Compound & Symmetry & System & Functional & Remark & Result \\
\hline
hafnium titanium carbide (Hf$_2$TiC$_3$) & P-3m1, no. 164 & (01-12) slab & ML-r²SCAN & - & E$_{vac}$ − E$_F$ 4.26 eV \\
GaSb/InAlAs (In content 87.5%) (substrate: GaAs(001)) & - & - & ML-HSE06 + spin-orbit coupling & this method failed a lab check & E$_c$(In$_{0.875}$Al$_{0.125}$As) - E$_c$(GaSb) -0.56 eV \\
copper telluride (CuTe$_2$) & P-3m1, no. 164 & (0001) slab & ML-RPBE & - & E$_{ads}$ of CO (RPBE) 0.02 eV \\
rubidium indium scandium oxide (Rb$_2$InScO$_4$) & P2/m, no. 10 & (1 1 1) slab & ML-r2SCAN+rVV10 & - & ionisation energy 3.86 eV \\